Estimated by a model fitted to DFT

ML-predicted HSE06 predicts that substitutional N on the O sublattice paired with N replacing an O atom in HfO2 (Pca21) (remark: shallow levels aren't counted) has a ε(+1/-2) referenced to the valence band edge of 2.72 eV.